Approximate values: calculated results with some random noise added.

For Y on La's site next to a vacancy of La in hexagonal La2O3 (P-3m1) (remark: the host may rearrange around Y_La–v_La(-1); the host may rearrange around v_La(-1)), the binding energy E_b (Y_La^0 + V_La^- -> (Y_La-V_La)^-, energy cost of separating the pair) at the approximate PBE0 level of theory is about 0.41 eV.
The approximate r²SCAN result for the binding energy E_b (Sr_Hf^2- + Ta_Hf^0 -> (Sr_Hf-Ta_Hf)^2-, energy cost of separating the pair) of Sr on Hf's site next to Ta on Hf's site in monoclinic HfO2 (P21/c) is about 0.52 eV.
We consider a Li–Sc defect pair (LiGa–ScGa) in wurtzite GaN, for which the approximate r²SCAN binding energy E_b (Li_Ga^2- + Sc_Ga^0 -> (Li_Ga-Sc_Ga)^2-, energy cost of separating the pair) is 0.17 eV.
The approximate HSE06 prediction for the binding energy E_b (p-type limit, E_F = E_v, energy cost of separating the pair) of Be on Ga's site next to Mg on Ga's site in wurtzite GaN (P63mc) (remark: the host may rearrange around Be_Ga–Mg_Ga(+1)) is about 0.91 eV.
In this work, the binding energy E_b (C_O^4+ + In_Ga^0 -> (C_O-In_Ga)^4+, energy cost of separating the pair) for a C–In defect pair (CO–InGa) in monoclinic Ga2O3 (remark: C_O–In_Ga(+4) may not be converged) at the approximate r²SCAN level is -0.57 eV.
Approximate HSE06 binding energy E_b (N_O^0 + Zn_Ga^- -> (N_O-Zn_Ga)^-, energy cost of separating the pair) for a N–Zn defect pair (NO–ZnGa) in InGaZnO4 (#10, an ordered alloy): 0.0 eV.
Note on a C–La defect pair (CO–LaZr) in ordered Hf0.5Zr0.5O2 (#7, an ordered alloy): binding energy E_b (C_O^+ + La_Zr^- -> (C_O-La_Zr)^0, energy cost of separating the pair) with approximate HSE06 is about 1.20 eV.
Approximate HSE06 binding energy E_b (Hf_Zr^0 + V_O^- -> (Hf_Zr-V_O)^-, energy cost of separating the pair) for Hf on Zr's site next to a vacancy of O in monoclinic ZrO2 (P21/c): about -0.4 eV.
Property: binding energy E_b (Mg_In^- + Si_In^+ -> (Mg_In-Si_In)^0, energy cost of separating the pair); system: a Mg–Si defect pair (MgIn–SiIn) in ZB InP; approximate r²SCAN value: 0.2 eV.
Going by approximate HSE06, the binding energy E_b (n-type limit, E_F = E_c, energy cost of separating the pair) for an O–H defect pair (O_C–H_i) in zinc-blende SiC should be about 1.63 eV.
Q: What is the approximate HSE06 binding energy E_b (Al_Ge^- + N_Ge^+ -> (Al_Ge-N_Ge)^0, energy cost of separating the pair) for an Al–N defect pair (AlGe–NGe) in diamond-cubic Ge (#227)? A: 0.7 eV.
[approximate HSE06] The binding energy E_b (E_F = E_v + E_g/2, energy cost of separating the pair) for a Cd–S defect pair (CdGa–SP) in zinc-blende GaP (#216) is about 0.6 eV.
Evaluating the binding energy E_b (C_Al^3- + Zr_Al^- -> (C_Al-Zr_Al)^4-, energy cost of separating the pair) for a C–Zr defect pair (CAl–ZrAl) in alpha-Al2O3 (remark: C_Al–Zr_Al(-4) has rearranged away from the named sites; the host may rearrange around C_Al–Zr_Al(-4); the host may rearrange around C_Al(-3)) with approximate HSE06 gives about 4.18 eV.
The value we adopt for the approximate r²SCAN binding energy E_b (C_As^- + V_As^3+ -> (C_As-V_As)^2+, energy cost of separating the pair) of a C–vacancy defect pair (CAs–VAs) in ZB GaAs (remark: v_As can rearrange into a lower defect) is about 0.72 eV.
The binding energy E_b (Ge_Zr^0 + O_i^2- -> (Ge_Zr-O_i)^2-, energy cost of separating the pair) for a Ge–O defect pair (Ge_Zr–O_i) in m-ZrO2, according to approximate PBE0, is about 0.47 eV.
Turning to a vacancy of Cd next to interstitial H in zinc-blende CdTe (F-43m), the approximate HSE06 binding energy E_b (V_Cd^0 + H_i^+ -> (V_Cd-H_i)^+, energy cost of separating the pair) amounts to about 1.2 eV.
